Predictions of a model fitted to DFT (not calculations).

Crystal & Space group & System & Theory & Remark & (0/1−) acceptor level above the valence band [eV] \\
\hline
LaOF & R-3m & V on La's site & ML-r2SCAN with HSE06 band edges & further charges may be stable & 4.31 \\